Estimates, from a fitted model

# ML-estimated fundamental band gap [eV]; ML-estimated formation enthalpy [eV/atom]; ML-estimated high-frequency relative permittivity; ML-estimated hardness [HV]
YCu0.05Ag0.95Te2: 1.22 -1.04 9 160
Rb2NaGaCl6: 5.18 -1.98 2.7 110
NaSc(WO4)2: 4.15 -2.65 4.2 563
CsTb0.3Y0.7ZnSe3: 2.44 -1.63 5.1 190
Na0.95Ag0.05FeMo2O8: 2.13 -1.94 4.0 470
Ni3SeO6: 3.02 -1.17 4.1 723
CsSmSe4Sn: 1.97 -1.34 5.5 170
CuAsSeO: 1.30 -0.60 13 200
KInTi2O6: 3.40 -2.78 4.4 738
Cs3GaTe3 (P2_1/c, #14): 2.39 -1.08 4.5 90
K2Ti2S5: 1.14 -1.53 6.1 170
ZnIn2Se0.47Te3.53: 1.45 -0.50 8 160
GeC0.98N0.02: 2.44 0.16 7.3 2400
La3PrS6: 2.29 -2.44 6.7 310
Ga2Hg0.75Mg0.25Se4: 2.01 -0.68 7.1 240
AgIn0.82Al0.18S2: 2.12 -0.59 5.8 190
K0.04Na0.96InO2: 3.89 -1.92 3.5 410
Ba3Li5Be2As5: 1.43 -0.91 8 400
La0.94Nd0.06NbO4: 4.40 -3.42 4.4 539
LiGa0.39In0.61Te2: 1.79 -0.70 6.4 170
HfTe0.29S1.71: 1.09 -1.66 8.0 220
Ag2Hg3Se4: 0.72 -0.20 10 53
Ga0.99In0.01N: 3.23 -0.73 5.1 1600
CdCo2O4: 1.71 -1.35 5.8 1000